Learned estimates of DFT results for materials that may not exist (not first-principles results):

orthorhombic Al2 Ba1 Ca1 Mg1 N4 (space group Pnnm) by ML-DFT-r2SCAN → ε_elec from r2SCAN 5.30
rhombohedral Al14 Cs2 Os7 Pt1 Sn10(0001) surface (space group R3m) by ML-DFT-r2SCAN → E_vac − EF 1.95 eV